Properties predicted by machine learning (not calculations)

crystal; space group; functional; static dielectric constant
NaZrP2O6; No. 15; ML-r2SCAN+U and HSE06; 8.9
Tl2Sn2S5; No. 15; ML-r2SCAN and r2SCAN+rVV10; 19.8